Estimated by a model fitted to DFT

1. HfO2 (space group Pca21), Cu on Hf's site next to interstitial O: estimated HSE06 binding energy (positive if they attract) (Cu_Hf(-2) + O_i(0) → Cu_Hf–O_i(-2)) 0.89 eV
2. β-Si3N4, Nb at a Si site next to Ti replacing a Si atom: ML-predicted HSE06 defect-pair binding energy for Nb_Si(0) + Ti_Si(0) → Nb_Si–Ti_Si(0) 0.61 eV
3. α-Al2O3, Li_Al-Ti_Al pair: ML-estimated HSE06 binding energy (positive if they attract) (Li_Al(-2) + Ti_Al(0) → Li_Al–Ti_Al(-2)) 0.21 eV
4. wurtzite GaN, nearest-neighbor pair of an Y_Ga substitution and an arsenic atom occupying a nitrogen site: ML-predicted HSE06 binding energy (positive if they attract) (Fermi level at mid-gap) -0.37 eV